Estimates, from a fitted model

Columns: ML-estimated band-gap energy [eV]; ML-estimated bulk modulus B [GPa]; ML-estimated thermal conductivity k [W/(m K)]; ML-estimated linear thermal expansion coefficient [10⁻⁶/K]; ML-estimated zero-frequency dielectric constant
Sr3Nd2Cu2S2O5 = 2.87 92 1.94 12.5 17.0
SbTeI0.97Br0.03 [C2/m] = 1.24 21.3 0.87 24.6 51
CuS3O = 2.13 25.6 2.17 17.4 7.6
SrTi0.2Ru0.8O3 = 0.54 175 1.92 10.4 36.3
Ag2WS3.6Te0.4 = 1.88 19.9 0.86 14.0 7.8
Rb3In6ClO10 = 3.29 84 2.40 15.0 10.8
Sc1.79Ga0.21O3 = 5.98 187 7.6 8.6 15.0
Rb12Sn8SiO4 [P2_1/c] = 0.90 18.2 0.77 29.8 12.1
CuP1.94As0.06 = 1.47 92 2.73 10.5 14.4
Si2S3 = 3.23 19.1 5.6 14.1 7.0
Zn2.2Mg0.8N2 = 1.82 135 5.3 13.3 18.6
CsCd4Al5Se12 = 2.73 32.0 0.90 9.7 9.1
Ge0.4Ga0.6 = 0.72 65 16.1 15.3 28.7
K3Bi2Br6F3 = 2.82 20.8 0.378 31.8 18.1
Ba2GeSe2S2 = 2.67 32.2 0.94 15.2 12.2
Cs2Sn0.95In0.02I5.98 [Fm-3m] = 1.27 10.6 0.430 39.1 8.0